Surrogate-model predictions for materials that may not exist.

With ML-DFT-r2SCAN, we obtain for Be3Ho6Sr6Te2O16 (Imma) a below-bandgap Fresnel reflectance of 0.121. Calculations on Mo3ScKO8 (P63mc) with ML-DFT-r2SCAN yield a below-bandgap Fresnel reflectance of 0.158.